Calculated results with some random noise added

α-Al2O3 (space group R-3c), Cl on O's site next to interstitial O
functional: approximate HSE06
remark: Cl_O–O_i(+5) can rearrange into a lower defect; Cl_O–O_i(+5) has rearranged away from the named sites; Cl_O–O_i(+5) may not be converged; the host may rearrange around O_i(+2)
E_bind for Fermi energy at the valence band edge (positive = bound): -0.05 eV

wurtzite gallium(III) nitride (space group P63mc), nitrogen–iron complex (N_i–Fe_Ga)
functional: approximate HSE06
E_bind for Fermi energy at mid-gap (positive = bound): 0.41 eV

diamond cubic Si (space group Fd-3m), vacancy of Si next to interstitial Li
functional: approximate HSE06
remark: the atom fills the vacancy
E_bind for Vac_Si[1-] + Li_i[1+] -> (Vac_Si-Li_i)[0] (positive = bound): 1.48 eV

o-hafnium dioxide (space group Pca21), yttrium–lanthanum complex (Y_Hf–La_Hf)
functional: approximate HSE06
E_bind for neutral pair from neutral constituents (positive = bound): 0.66 eV

rhombohedral lanthanum aluminum oxide (space group R-3c), vacancy–strontium complex (Vac_Al–Sr_La)
functional: approximate HSE06
remark: the host may rearrange around Sr_La–v_Al(+1); a lower state of Sr_La–v_Al(+1) may be missing; the host may rearrange around v_Al(+2); a lower state of v_Al(+2) may be missing
E_bind for Sr_La[1-] + Vac_Al[2+] -> (Sr_La-Vac_Al)[1+] (positive = bound): 1.13 eV

zirconium orthosilicate (space group I41/amd), hydrogen–vacancy complex (H_i–Vac_Zr)
functional: approximate HSE06
remark: the host may rearrange around v_Zr–H_i(0); the host may rearrange around v_Zr(0)
E_bind for neutral pair from neutral constituents (positive = bound): 6.53 eV

α-quartz SiO2 (space group P3221), Mg on Si's site next to interstitial H
functional: approximate HSE06
E_bind for Mg_Si[2-] + H_i[1+] -> (Mg_Si-H_i)[1-] (positive = bound): 3.67 eV

α-quartz GeO2 (space group P3121), Si on Ge's site next to a vacancy of Ge
functional: approximate HSE06
remark: Si_Ge–v_Ge(0) has rearranged away from the named sites; the host may rearrange around Si_Ge–v_Ge(0); Si_Ge–v_Ge can rearrange into a lower defect; v_Ge can rearrange into a lower defect
E_bind for Si_Ge[0] + Vac_Ge[0] -> (Si_Ge-Vac_Ge)[0] (positive = bound): 0.31 eV